# Output of a DFT surrogate for known or invented materials

SbPtAu₅ (space group Cmcm) was studied in ML-r2SCAN+rVV10, where its cohesive energy equals 3.92 eV/atom.

Within ML-r2SCAN meta-GGA, YPd₉Li₂ (space group P4/mmm) is found to have a Poisson ratio of 0.361.

KYMg₁₇ (space group R3m) was studied in ML-r2SCAN meta-GGA, where its interband ε2 (1 eV) equals 55.9.

Ba₂InZrO₆ (space group P1̄) was studied in ML-r2SCAN meta-GGA, where its density equals 6.38 g/cm³.

non-crystalline Y₁₉Ag₄Sb₃₀Te₄₇ (at.%) was studied in ML-r2SCAN+rVV10 (remark: a learned potential made the glass), where its mean coordination equals 3.9.

Within ML-r2SCAN meta-GGA, Ta9O21(VO4) (space group I-4) is found to have an electron density of states mass of 3.5 m_e.

Within ML-r2SCAN meta-GGA, Ba6VTe2 (space group P4/mmm) is found to have a mean sound speed of 1.62 km/s.

ordered CdBaTe₀.₅Se₁.₅ (space group C2) (calculated at 300 K) was studied in ML-r2SCAN+rVV10, where its frequency below which heat is carried (90%) equals 84 cm-1.

Mn₃InSi₃Pd₅Pt₄ (space group R3̄) was studied in ML-r2SCAN meta-GGA, where its Debye temperature equals 271 K.

YAg₂SnTe₄ (space group R3̄m) was studied in ML-r2SCAN meta-GGA, where its reflectance (650 nm) equals 38.7 %.

Within ML-r2SCAN meta-GGA, Ba₃Zn₂O₅ (space group C2/m) is found to have a predicted least direct gap of 2.60 eV.

Within ML-r2SCAN meta-GGA, La6TaMn9Ge12W2 (space group P-4m2) is found to have a bulk over shear modulus of 1.50.

Within ML-r2SCAN meta-GGA, Sr₃Pt₄Mg₄ (space group C2/m) is found to have a resistivity times mean free path along worst axis of 29.5 ×10⁻¹⁶ Ω m².

BaNiZrO₄ (space group P4/nbm) was studied in ML-HSE06 hybrid DFT, where its reflectance below the gap equals 0.125.

Within ML-r2SCAN+rVV10, Mn₁₂H₁₀Cl₂Al₂O₄Pd (space group P1̄) is found to have a predicted least direct gap slope with log volume of 0.96 eV.

Tl₄HgBr₆ (space group P4/mnc) was studied in ML-r2SCAN+rVV10 shifted to the HSE06 gap, where its refractive index at 589 nm (across c) equals 2.44.

Np₃O₇F (space group Cmmm) was studied in ML-r2SCAN+U, where its magnetic moment equals 0.146 μB/atom.

CaHfTiPt₂ (space group R3̄) was studied in ML-r2SCAN meta-GGA, where its elastic constant (C13) equals 82 GPa.

Within ML-r2SCAN meta-GGA, Ba₅In₃HfNb₃O₁₈ (space group C2/m) is found to have a Poisson ratio of 0.268.

Ni2GaZr2N5 (space group Pm) was studied in ML-r2SCAN meta-GGA, where its magnetisation equals 0.006 T.

V₄AlC₃ (space group P6₃/mmc) was studied in ML-r2SCAN meta-GGA, where its vibrational free energy (600 K) equals -9 meV/atom.

Within ML-r2SCAN meta-GGA, SrAuGe2 (space group P21/m) is found to have an elastic constant (C44) of 38.1 GPa.

Na₅PrW₄O₁₆ (space group I4₁/a) was studied in ML-r2SCAN meta-GGA, where its electron density of states mass equals 6.2 m_e.

Within ML-r2SCAN meta-GGA, BaLi₂Se₂ (space group Pnma) is found to have a widest phonon gap of 71 cm-1.

Within ML-r2SCAN+rVV10, Mg₂CdSeSO (space group Cmc2₁) is found to have a bulk over shear modulus of 3.05.

Within ML-r2SCAN+U, Fe₁₃Ti₇O₃₀ (space group P1) is found to have a log moment slope with log volume of 0.12.

non-crystalline (B₂O₃)₀.₃₇₉(MgO)₀.₆₂₁ was studied in ML-r2SCAN+rVV10 (remark: a learned potential made the glass), where its mean coordination of the cations equals 4.03.

Within ML-r2SCAN shifted to the HSE06 gap, Mg₂Pb₃O₈ (space group C2/m) is found to have an onset of direct absorption at 1 per μm of 2.64 eV.

The (001) surface of Ba3ScN3 (space group P21/c) was studied in ML-r2SCAN meta-GGA, where its predicted gap at face equals 0.66 eV.

The (100) surface of CdVO3Cl (space group Pnma) was studied in ML-r2SCAN meta-GGA, where its predicted gap at face equals 2.51 eV.

amorphous 91.9SiO2–8.1Na2O (mol%) was studied in ML-r2SCAN with HSE06's shift (remark: a learned potential made the glass; this method failed a lab check), where its refractive index at 633 nm equals 1.474.

Sr₂Zn₇Ni₇O₁₆ (space group P1) was studied in ML-HSE06 hybrid DFT, where its predicted band gap with spin-orbit coupling equals 2.64 eV.